According to ML-r²SCAN, LaPt₄Al (Cmcm) has a shear modulus μ of 53 GPa.
At the ML-r2SCAN with HSE06 band edges level, lanthanum hexaboride/β-Ga₂O₃ (010) (remark: this method failed a lab check) shows an electron injection barrier of 0.18 eV.
According to ML-r2SCAN+rVV10, FrK₃S₂ (P4̄m2) has a hole mass of 3.7 m0.
At the ML-r²SCAN level, ordered Cs₀.₅Na₀.₅BeF₃ (C2/c) (for T = 300 K) shows an isotopically pure κph of 1.23 W/(m·K).
According to ML-r²SCAN, Zn2Bi2S5 (P-1) (remark: without LO-TO splitting) has a highest phonon wavenumber at q = 0 (without LO–TO splitting) of 334 cm-1.
According to ML-r2SCAN+rVV10 with HSE06 band edges, a F vacancy defect in calcium trifluoromethanesulfonate (R3̄) (remark: further charges may be stable) has an ε(+/0) − Ev of 2.56 eV.
According to ML-HSE06, on the structure from r2SCAN+rVV10, CsPuSnSe3 (P21/m) has a high-frequency dielectric constant (HSE06) of 6.00.
According to ML-r2SCAN+rVV10, ordered IrTe₁.₅Se₀.₅ (P6̄m2) has a shear modulus μ of 34.8 GPa.